Estimates, from a fitted model

Columns: ML-estimated bulk modulus B [GPa]; ML-estimated melting point [K]; ML-estimated thermal conductivity [W m⁻¹ K⁻¹]; ML-estimated volume per atom [Å³]
La2Si4CN6: 158 2095 6.7 12.41
Rb2Mg(SiO3)2: 65 1423 1.8 14.65
Ca2PdO3: 120 2107 5.5 13.20
Li2CrGaC2O8: 86 1214 2.5 9.95
Mo3S: 224 1746 10 14.97
ZrTiInSi: 115 1835 21 18.45
Ca0.12Sr2.88P3ClO10: 74 1585 1.6 14.60
Si0.93Au0.07: 100 1150 19 18.11
ordered Sn0.5Ge0.5O2 (I4_1/amd): 203 1751 29 11.09
Al5GaO9: 232 2049 11 8.95
Sc6MoO12: 173 2130 3.8 11.46
Si3Bi2O9 (P6_3/m): 55 1340 2.6 13.80
Mg2TlP2Br: 40.4 1106 1.5 25.1
BaCaO7V2: 54 1349 1.9 14.79
W0.97Mo0.03N0.98: 396 2450 35 10.13
EuI3 (europium(III) iodide): 17.0 841 1.0 39.8